| formula | space group | functional | elastic constant (C66) [GPa] |
|---|---|---|---|
| Sr3Ca3Cu8Ge6Pd4 | I4/mmm | ML-r²SCAN | 36 |
| SnCdAsP | Cc | ML-r²SCAN | 23 |
| CoEr2Ge2 | C2/m | ML-r²SCAN | 71 |
| YBi2Cu2O4Cr2 | I4/mmm | ML-r²SCAN+rVV10 | 89 |
| KYbB4H16 | C2/c | ML-r²SCAN | 1 |
| Sn2Ni15Cr2Sc2Mg | Immm | ML-r²SCAN | 91 |
| Ti3CrC | P-4m2 | ML-r²SCAN | 83 |
| Ba3Se2Te | Immm | ML-r²SCAN+rVV10 | 15 |
| Mn2Nb2Ti | P4/mbm | ML-r²SCAN | 58 |
| NaH2Cl3O9 | P1 | ML-r²SCAN | 7 |
| (C6H8Sn2)(C6I2F4) | P-1 | ML-r²SCAN+rVV10 | 6 |
| Cu4Bi5 | I4/mmm | ML-r²SCAN | 14 |